Estimates, from a fitted model

Columns: ML-estimated electrical resistivity [μΩ cm]; ML-estimated volume modulus [gigapascals]; ML-estimated polycrystalline shear modulus [gigapascals]
Sn0.1902Au2Pb0.7608 42 100 20.3
Cd4O 53 58 19.1
ErB2Os3 120 270 115
GdGeBr 140 39 20.9
Si2Cu3 13 130 57
EuNi3 75 110 45.8
Rh1.3Ni0.7CrSn 90 170 61
Na(SnBi3)4 110 42 11.4
monoclinic Ti5O6 (space group C2/m) 220 200 96
Rh0.69Pb2.31 90 55 19.1
Lu2Fe3B14 80 220 168
ScSb2 56 65 36.6
Cr3As2 260 100 57
Pd23C6 32 180 48.1
Ag2GeRh 34 140 37.3
tetragonal Eu0.95Pr0.05NiGe3 (space group I4mm) 47 79 46.7
Ti3Ge 100 120 62
Gd3Ir4O4 100 190 69
CrBAsO 490 90 52
Pb7Ru3 130 78 23.4
CeIn2.97Zn1.03Pt 36 90 38.9
Gd4P3C4 180 100 53
TaVTe4InSe2 230 33 15.7
GdCo2Mn2C 120 130 71